Formula & Space group & System & Theory & Remark & Result \\
\hline
ZnIn$_{7}$Ni$_{3}$Pt$_{2}$ & R-3m & - & ML-DFT-r2SCAN & - & modulus of rigidity 37 GPa \\
Ga–3C-SiC(001) interface & - & - & ML-DFT-r2SCAN & - & interface energy E$_{int}$ 1.6 J/m² \\
NaSrPr2NiN3 & Pnma & (121) surface & ML-DFT-r2SCAN & - & surface energy σ 0.8 J/m² \\
AgYS$_{2}$ & R-3m & substitutional Sr on the Ag site & ML-DFT-HSE06 & further charges may be stable & trap level E$_{t}$ − E$_{v}$ (0/+1) 2.7 eV \\